Learned estimates of DFT results for possibly hypothetical materials:

Mg2InN [R-3m] / ML-r2SCAN+rVV10 / estimated band gap 0.0 eV
Fe$_{3}$NiGe [R3m, no. 160] / ML-r2SCAN / estimated band gap 0.0 eV
Pd$_{12}$Sn$_{6}$Sb [R$\bar{3}$, no. 148] / ML-r2SCAN / estimated band gap 0.0 eV
KAgHfCl6 [P-31c] / ML-r2SCAN+rVV10 / estimated band gap 3.4 eV
Nd$_{2}$SiS [Cmcm, no. 63] / ML-r2SCAN+rVV10 (remark: 4f levels left out) / estimated band gap 0.0 eV
Li$_{5}$AcTe$_{4}$ [C2/m, no. 12] / ML-r2SCAN+rVV10 / estimated band gap 1.9 eV
YZr$_{5}$Mn$_{4}$Al$_{3}$Ir$_{2}$ [P1, no. 1] / ML-r2SCAN / estimated band gap 0.0 eV
Sr$_{4}$Re$_{6}$O$_{19}$ [P$\bar{3}$m1, no. 164] / ML-r2SCAN / estimated band gap 0.0 eV
Tl$_{2}$Si$_{2}$Se$_{5}$ [R3m, no. 160] / ML-r2SCAN / estimated band gap 2.0 eV
Zn$_{32}$Be$_{6}$RuSbTe$_{40}$ [P2, no. 3] / ML-r2SCAN+rVV10 / estimated band gap 0.4 eV
Co$_{2}$IrSb$_{6}$ [P$\bar{3}$1m, no. 162] / ML-r2SCAN / estimated band gap 0.0 eV
NiMn(BO3)2 [R-3] / ML-r2SCAN+U / estimated band gap 2.1 eV